A fitted model's guesses for materials that may not exist (not calculations)

| compound | space group | system | functional | remark | result |
|---|---|---|---|---|---|
| γ-Ni | - | dilute Ca solute | ML-r2SCAN | - | solution energy relative to the elemental solute 1.81 eV |
| Mg4O3(OH)2 | No. 164 | - | ML-r2SCAN | without LO-TO splitting | highest optical phonon frequency at Γ 3244 cm⁻¹ |